crystal & space group & case & functional & remark & result \\
\hline
β-In0.25Ga1.75O3/β-AlGaO3 on β-Al0.5In0.25Ga1.25O3(−201) & - & - & an ML model of a dielectric-dependent hybrid with spin–orbit coupling & this method failed a lab check & hole barrier from the first layer into the second 0.3 eV \\
tetragonal Hf$_{20}$Nb$_{15}$In$_4$C$_{12}$N$_{20}$ & P4/m & - & ML-r2SCAN & - & shear modulus 146 GPa \\
monoclinic ordered Cs$_{0.5}$K$_{0.5}$Se & Cc & - & ML-r2SCAN & - & electronic permittivity by r2SCAN 3.6 \\
orthorhombic KLi$_2$YSi$_6$O$_{15}$ & Imma & Rh dopant on a Si site (Rh$_{Si}$), at the chemical potential limit most favorable to the defect & ML-r2SCAN with HSE06 band edges & further charges may be stable & formation energy with Fermi level in mid gap 2.4 eV \\
monoclinic CsCdHfCl$_6$ & Cc & - & ML-HSE06 & - & estimated band gap 1.5 eV \\
La-doped Rh at 500 K & - & - & ML-r2SCAN & - & free energy of segregation to grain boundaries -1.8 eV \\
antiferroelectric potassium cyanide(010) slab & - & from the bulk band edges & ML-HSE06 & - & ionization potential 7.3 eV \\
orthorhombic NaSrAsO$_4$(100) slab & Pnma & from the bulk band edges & ML-HSE06 & - & ionization potential 6.2 eV \\
non-crystalline Sb$_{16}$Se$_{41}$Si$_{43}$ & - & - & ML-r2SCAN+D3 & a learned potential made the glass & estimated gap without tail states 1.6 eV \\
non-crystalline Si$_{0.91}$Ba$_{0.05}$Ta$_{0.04}$O$_{1.97}$ & - & - & ML-r2SCAN & a learned potential made the glass & static dielectric constant 4.7 \\
MgSnAs2 & I-42d & Mg migration by the vacancy mechanism, charge: 2, path: the easiest & ML-HSE06 on a learned potential's paths & - & migration barrier 1.0 eV \\
orthorhombic Ra$_5$Al$_6$O$_{14}$(100) slab & Cmc2$_1$ & - & ML-r2SCAN & - & ionization potential 4.0 eV \\
monoclinic Sr$_2$TiO(PO$_4$)$_2$ & Cc & - & ML-r2SCAN and r2SCAN+rVV10 & - & electronic permittivity 3.5 \\
Nb3Ga2 on GaN(000-1) & - & - & ML-r2SCAN with HSE06 band edges & this method failed a lab check & electron barrier 1.1 eV \\
orthorhombic La$_5$B$_4$Rh$_2$W$_4$Au$_2$(115) slab & Amm2 & - & ML-r2SCAN & - & work function 3.2 eV \\
hexagonal Rb$_{16}$Li$_{24}$Ag$_8$Sn$_9$Sb$_4$Te$_3$ & P6$_3$mc & - & ML-r2SCAN & - & estimated band gap 0.6 eV \\